tetragonal Ag$_2$PaNbO$_6$ (No. 123)
functional: ML-r2SCAN meta-GGA
conduction-band density-of-states effective mass: 1.62 m_0

orthorhombic KAlMnS$_3$ (No. 63)
functional: ML-r2SCAN meta-GGA
conduction-band density-of-states effective mass: 3.3 m_0

monoclinic Li$_3$YS$_3$ (No. 11)
functional: ML-r2SCAN+rVV10
conduction-band density-of-states effective mass: 1.03 m_0

monoclinic S$_{14}$H$_9$F$_5$N$_2$O$_2$ (No. 12)
functional: ML-r2SCAN+rVV10
conduction-band density-of-states effective mass: 4.9 m_0

triclinic Ga$_2$MoO$_4$(SeO$_3$)$_2$ (No. 2)
functional: ML-r2SCAN meta-GGA
conduction-band density-of-states effective mass: 7.7 m_0

tetragonal LiSnBO$_4$ (No. 82)
functional: ML-r2SCAN meta-GGA
conduction-band density-of-states effective mass: 0.53 m_0

triclinic C$_8$H$_{14}$N$_4$S (No. 2)
functional: ML-r2SCAN+rVV10
conduction-band density-of-states effective mass: 7.1 m_0

orthorhombic YInO$_3$ (No. 40)
functional: ML-r2SCAN+rVV10
conduction-band density-of-states effective mass: 0.40 m_0

BaLaGaO4 (Pnma)
functional: ML-r2SCAN+U
conduction-band density-of-states effective mass: 0.49 m_0

monoclinic Sr$_2$VO$_4$ (No. 14)
functional: ML-r2SCAN+U
conduction-band density-of-states effective mass: 7.6 m_0

CaBiTaO5 (Pbca)
functional: ML-r2SCAN meta-GGA
conduction-band density-of-states effective mass: 1.35 m_0

tetragonal Ag$_2$GeICl$_3$ (No. 107)
functional: ML-r2SCAN+rVV10
conduction-band density-of-states effective mass: 0.84 m_0

triclinic Li$_2$FeV(Sb$_2$O$_7$)$_2$ (No. 1)
functional: ML-r2SCAN+U
conduction-band density-of-states effective mass: 1.01 m_0

triclinic As$_8$H$_{16}$N$_2$O$_3$ (No. 2)
functional: ML-r2SCAN+rVV10
conduction-band density-of-states effective mass: 3.1 m_0

Rb3Ca2US6 (C2/m)
functional: ML-r2SCAN+U
conduction-band density-of-states effective mass: 8.3 m_0

Mg3PbO4 (C2/c)
functional: ML-r2SCAN+U
conduction-band density-of-states effective mass: 0.92 m_0

rhombohedral SrMgSbBr (No. 166)
functional: ML-r2SCAN+rVV10
conduction-band density-of-states effective mass: 1.02 m_0

SbNTe3 (Pnma)
functional: ML-r2SCAN+rVV10
conduction-band density-of-states effective mass: 0.75 m_0

cubic GdInF$_6$ (No. 225)
functional: ML-r2SCAN meta-GGA
conduction-band density-of-states effective mass: 0.70 m_0

ScOsH5 (Cmcm)
functional: ML-r2SCAN meta-GGA
conduction-band density-of-states effective mass: 2.57 m_0

tetragonal KAlTe$_2$ (No. 140)
functional: ML-r2SCAN meta-GGA
conduction-band density-of-states effective mass: 0.38 m_0

CaIn2Ga4Rh2Se12 (I4)
functional: ML-r2SCAN meta-GGA
conduction-band density-of-states effective mass: 1.45 m_0

triclinic Ni$_2$TiO$_5$ (No. 2)
functional: ML-r2SCAN+U
conduction-band density-of-states effective mass: 3.8 m_0

rhombohedral Cs$_4$Sr$_3$Tl$_6$Pt$_2$S$_6$ (No. 166)
functional: ML-r2SCAN+rVV10
conduction-band density-of-states effective mass: 1.18 m_0